Predictions of a model fitted to DFT for known or invented materials:

With ML-r²SCAN+rVV10, we obtain for tetragonal TiAlN2(001) [rock salt (100)] deposited on tetragonal Ni3P(110) (remark: this method failed a lab check) a work of separation of 2.8 J/m².
With ML-r²SCAN with HSE06 band edges, we obtain for the GaN(10-10)/ScNi2Ga interface (remark: this method failed a lab check) an electron barrier of 0.8 eV.
Calculations on SrCa2PbBr8 (P2/m) with ML-r²SCAN+rVV10 yield a hole mass of 1.5 m_e.
Calculations on the diamond(110)/BeAu interface with ML-r2SCAN meta-GGA yield an interface energy of 3.7 J/m².
Calculations on amorphous Se48As38Sb14 with ML-r²SCAN+D3 (remark: a learned potential made the glass) yield an estimated gap without tail states of 1.5 eV.
Calculations on amorphous Si0.84Ba0.16O0.83N0.68 with ML-r²SCAN+rVV10 (remark: a learned potential made the glass) yield a Young's modulus of 106 GPa.
With ML-r2SCAN meta-GGA, we obtain for a-ZrO2 with an Al3Zr overlayer, with 4.5 interfacial O atoms per nm² (remark: a learned potential made the glass) a unrelaxed work of separation of 3.1 J/m².
Calculations on Ca5MnO6 (P-1) with ML-r²SCAN+U (remark: without LO-TO splitting) yield a highest zone-center phonon frequency of 496 cm-1.
With ML-r2SCAN meta-GGA, we obtain for a neutral nitrogen monovacancy (VN) in Zr4N3 (Pm-3m) (N-rich limit) a formation energy of 3.3 eV.
With ML-r²SCAN with hybrid band edges, we obtain for a-Al0.9Si0.1O1.55/Ge (remark: a learned potential made the glass; this method failed a lab check) an electron barrier of 3.0 eV.
Calculations on Sc3NiPt2 (P4/mmm) with ML-r²SCAN, quasi-harmonic to first order yield a mean linear thermal expansion at 300 K by r2SCAN of 12 10⁻⁶/K.
With ML-r2SCAN meta-GGA, we obtain for the (331) surface of SrPt (Fm-3m) an ionization energy of 3.1 eV.
Calculations on a (1 1 0)-oriented Pt3Si2 surface (Cmcm) with ML-RPBE yield an adsorption energy of N by RPBE of 0.8 eV.
With ML-r²SCAN with HSE06 band edges, we obtain for V on 6H-SiC(000-1) (remark: this method failed a lab check) an electron barrier of 0.8 eV.
With ML-r²SCAN+rVV10, we obtain for Mn5Si3-type Ti5Si3(10-10) deposited on body-centered cubic W(100), coincidence cell 4 (remark: this method failed a lab check) a work of separation of 5.6 J/m².
Calculations on a (1 0 0)-oriented MnZr2Si3 surface (Cmmm) with ML-r2SCAN meta-GGA yield a work function of 4.1 eV.
With ML-r²SCAN+rVV10, we obtain for cubic ZrIr3(100) deposited on kesterite-type Cu2ZnSnS4(001) (remark: this method failed a lab check) a work of separation of 3.2 J/m².
Calculations on a hexagonal Cr2AlC(0001)/cubic BaSnO3(100) stack with ML-r²SCAN+rVV10 with HSE06 band edges (remark: this method failed a lab check) yield an electron barrier of -0.6 eV.
Calculations on amorphous ZrO2-TiO2-SrO (molar ratio 85:10:5) with ML-r²SCAN with HSE06's shift (remark: a learned potential made the glass; this method failed a lab check) yield an estimated Tauc gap of 4.6 eV.
Calculations on Sn on Bi's site in Sr2Bi2O7 (Imma) with ML-r²SCAN with HSE06 band edges (remark: further charges may be stable) yield a transition level above valence band (0/-1) of 0.8 eV.
Calculations on amorphous Nb2O5-TiO2-Y2O3 (molar ratio 31.4:57.1:11.4) with ML-r²SCAN+rVV10 (remark: a learned potential made the glass) yield a formation energy of -3.2 eV/atom.
With ML-HSE06+SOC, we obtain for the interface of Ga0.25Al0.75P with Al0.625Ga0.375As0.25P0.75 on a (001) In0.0625Ga0.9375P substrate (remark: this method failed a lab check) a hole barrier from the first layer into the second of -0.3 eV.
Calculations on amorphous SnO2-Ga2O3-Al2O3 (molar ratio 73.4:22.2:4.4) with ML-r²SCAN+rVV10 (remark: a learned potential made the glass) yield a formation energy of -1.9 eV/atom.
Calculations on a neutral selenium monovacancy (VSe) in NiAuSe2 (R-3m) (Se-rich limit) with ML-r2SCAN meta-GGA yield a formation energy of 1.9 eV.